Estimates for ideal, clean interfaces

compound	theory	work of separation [J/m²]
cubic C(100) on top of orthorhombic PdS2(001)	estimated r2SCAN+rVV10	2
cubic ScPt3(100) on top of fluorite-type NiSi2(110)	estimated r2SCAN+rVV10	3.8